The following values are all machine-learning estimates of the named functional's results, rather than calculations or measurements. Some random noise has been added.

The table lists the ML-HSE neutral-pair binding energy for Bi at a site normally held by Mo in the first coordination shell of As occupying one Se site in single-layer MoSe2 as 0.4 eV.
In this work, the pairing energy (neutral defects, positive means attraction) for S on O's site next to interstitial Pt in HfSiO4 (I41/amd) at the ML-HSE level is 0.7 eV.
In the case of Sb substituting for O complexed with Zr in an interstitial position (Sb_O–Zrᵢ) in B4 zinc oxide, the complex binding energy for neutral pair from neutral constituents (positive = bound) from ML-HSE is 2.0 eV.
For N<sub>O</sub>–Hf<sub>i</sub> in ceria (CeO<sub>2</sub>) (Fm-3m, #225), the ML-HSE binding energy (positive = bound) for neutral defects is 2.22 eV.
Note that the ML-HSE E_b (energy cost of separating the pair) for neutral pair from neutral constituents for a vacancy of Zn next to interstitial Zn in wurtzite ZnO (P63mc) is 6.7 eV.
Using ML-HSE, we find that the association energy for neutral defects (energy released on pairing) for the Y-Pd pair ($\mathrm{Y_{Ce}}$–$\mathrm{Pd_{i}}$) in ceria (cerium(IV) oxide) (Fm$\bar{3}$m) is 1.1 eV.
Question: For Ni on Ti's site next to interstitial Fe in rutile TiO2 (P42/mnm), what is the binding energy (positive if they attract) (between neutral defects) in ML-HSE? Answer: about 3.5 eV.
ML-HSE | S<sub>P</sub>–Re<sub>In</sub> in ZB indium(III) phosphide | binding energy (neutral defects, energy released on pairing) | 0.1 eV
System: Sb on O's site next to interstitial Au in alpha-quartz GeO2 (P3121); functional: ML-HSE; pairing energy (positive means attraction) for neutral defects: about 0.2 eV.
The binding energy of the complex (neutral defects, > 0 is attractive) for H on O's site next to Se on O's site in MgO (Fm-3m), according to ML-HSE, is about 0.3 eV.
